Estimated by a model fitted to DFT

monoclinic ZrO2, substitutional In on the Zr site with Be on the Zr sublattice as its nearest neighbour
functional: ML-predicted HSE06
remark: shallow levels aren't counted
+2/+1 transition level relative to the CBM (downward): 4.88 eV